Values estimated by a neural network (not simulated directly):

With ML-HSE06 hybrid DFT, we obtain for Li8CoN3 [C2/m, monoclinic] an electronic contribution to the polarizability of 18 Å³ per formula unit. Calculations on the (010) surface of Ti3Sn2O10 [Cmm2] (from the bulk band edges) with ML-r2SCAN meta-GGA yield a conduction band minimum below the vacuum level of 5.4 eV. With ML-r2SCAN meta-GGA, we obtain for Ca2PrMg2 [Cmmm, orthorhombic] an interband part of Im ε(ω) at a photon energy of 1.25 eV of 21. Calculations on K3Li2AgSe8 [I-42d, tetragonal] with ML-r2SCAN+rVV10 yield a crystal density of 3.9 g cm⁻³. With ML-r2SCAN shifted to the HSE06 gap, we obtain for BaCuV2O7 [P2/c, monoclinic] a direct absorption coefficient at 589 nm of 0 per μm. With ML-r2SCAN meta-GGA, we obtain for C6H12O4Se [P21] a r2SCAN-calculated gap in the absence of spin-orbit effects of 4.2 eV. Calculations on Ca3EuTi4O12 [Pm, monoclinic] with ML-r2SCAN meta-GGA yield an interband part of Im ε(ω) at a photon energy of 3 eV of 0.9. Calculations on Al3ZnGa2Pd3 [P1, triclinic] with ML-r2SCAN meta-GGA yield a reflectance (λ = 550 nm) of 59 %. With ML-r2SCAN meta-GGA, we obtain for Hf3Ti4NiPd4 [C2/m, monoclinic] a cohesive energy (E_coh) of 5.4 eV/atom. With ML-r2SCAN meta-GGA, we obtain for Cr2Rh5GaB2 [P4/mbm] an elastic stiffness constant C33 of 364 GPa. With ML-r2SCAN meta-GGA, we obtain for BeCu4As2 [R-3m] a total magnetic moment per atom of 0.00 μ_B/atom. With ML-r2SCAN+U, we obtain for TlTc3Ag2Rh3O18 [P4_2nm, tetragonal] an elastic stiffness constant C11 of 138 GPa.